Calculated results with some random noise added

Formula, Symmetry, Case, Theory, Remark, Result
hexagonal La2O3, -, H interstitial defect (H_i), approximate HSE06, -, E(+1/-1) - E_VBM 3.56 eV
o-HfO2, "Pca2_1, No. 29", Sr-Zr pair (Sr_Hf–Zr_Hf), approximate HSE06, the host may rearrange around Sr_Hf–Zr_Hf(+1), E(+1/0) - E_VBM 0.61 eV
3C-SiC, -, O-P pair (O_C–P_Si), approximate HSE06, -, Eb for neutral pair from neutral constituents (positive = bound) 1.33 eV
AlAs, -, O-vacancy pair (O_As–V_As), approximate HSE06, the host may rearrange around O_As–v_As(+2); the host may rearrange around O_As–v_As(+1); O_As–v_As can rearrange into a lower defect, E(+2/+1) - E_VBM 0.89 eV
bixbyite In2O3, -, Sn-Zn pair (Sn_In–Zn_In), approximate HSE06, -, Eb for (Sn_In-Zn_In)[+1] formed from Sn_In[+1] + Zn_In[0] (positive = bound) 0.18 eV
rutile SnO2, -, "Cl diffusing interstitially, q=-1", approximate HSE06, -, migration barrier along [0 0 1] 0.05 eV
cubic Y2O3, -, N-vacancy pair (N_O–V_Y), approximate HSE06, -, Eb for (N_O-V_Y)[+1] formed from N_O[+2] + V_Y[-1] (positive = bound) 5.41 eV
beta-Ga2O3, -, Ge-Si pair (Ge_Ga–Si_Ga), approximate HSE06, -, Eb for neutral pair from neutral constituents (positive = bound) -0.5 eV